Values estimated by a neural network for known or invented materials (not first-principles results):

Within ML-r2SCAN with hybrid band edges, Si with a Dy0.8Zn0.2O1.4 overlayer (remark: a learned potential made the glass; this method failed a lab check; 4f levels left out) is found to have an electron barrier of 1.2 eV.
Within ML-r2SCAN with hybrid band edges, GaN with a Ga0.6Ti0.4O1.46N0.16 overlayer (remark: a learned potential made the glass; this method failed a lab check) is found to have an electron barrier of 1.0 eV.
Within ML-r2SCAN with hybrid band edges, 4H-SiC with an Al0.8Ti0.2O1.6 overlayer (remark: a learned potential made the glass; this method failed a lab check) is found to have an electron barrier of 0.5 eV.
Within ML-r2SCAN with hybrid band edges, 4H-SiC with a Si0.8La0.2O1.16N0.5 overlayer (remark: a learned potential made the glass; this method failed a lab check) is found to have an electron barrier of 2.1 eV.
Within ML-r2SCAN with hybrid band edges, monolayer MoS2 with a La0.7Ca0.3O1.35 overlayer (remark: a learned potential made the glass; this method failed a lab check) is found to have an electron barrier of 3.6 eV.
amorphous Al0.5Ti0.5O1.27N0.32 on GaN was studied in ML-r2SCAN with hybrid band edges (remark: a learned potential made the glass; this method failed a lab check), where its electron barrier equals 0.8 eV.
Within ML-r2SCAN with hybrid band edges, amorphous Al0.6Ca0.4O1.3 on Si (remark: a learned potential made the glass; this method failed a lab check) is found to have an electron barrier of 1.7 eV.
GaN with a B2Ti2O7 overlayer was studied in ML-r2SCAN with hybrid band edges (remark: a learned potential made the glass; this method failed a lab check), where its electron barrier equals 1.3 eV.
GaN with a Nd2Ti2O7 overlayer was studied in ML-r2SCAN with hybrid band edges (remark: a learned potential made the glass; this method failed a lab check; 4f levels left out), where its electron barrier equals 1.2 eV.
amorphous Mg0.6Ti0.4O1.4 on GaN was studied in ML-r2SCAN with hybrid band edges (remark: a learned potential made the glass; this method failed a lab check), where its electron barrier equals 1.1 eV.
Within ML-r2SCAN with hybrid band edges, Si3Ge with a TixHf1−xO2 (x = 0.6) overlayer (remark: a learned potential made the glass; this method failed a lab check) is found to have an electron barrier of 0.6 eV.
GaN with a Si0.7Ta0.3O2.15 overlayer was studied in ML-r2SCAN with hybrid band edges (remark: a learned potential made the glass; this method failed a lab check), where its electron barrier equals 2.4 eV.
AlGaAs2 with a Nb0.6Si0.4O2.3 overlayer was studied in ML-r2SCAN with hybrid band edges (remark: a learned potential made the glass; this method failed a lab check), where its electron barrier equals 0.1 eV.
amorphous In0.7Mg0.3O1.35 on 4H-SiC was studied in ML-r2SCAN with hybrid band edges (remark: a learned potential made the glass; this method failed a lab check), where its electron barrier equals -1.8 eV.
GaN with a GePN3 overlayer was studied in ML-r2SCAN with hybrid band edges (remark: a learned potential made the glass; this method failed a lab check), where its electron barrier equals 1.8 eV.
4H-SiC with a Dy0.7Sn0.3O1.65 overlayer was studied in ML-r2SCAN with hybrid band edges (remark: a learned potential made the glass; this method failed a lab check; 4f levels left out), where its electron barrier equals -0.7 eV.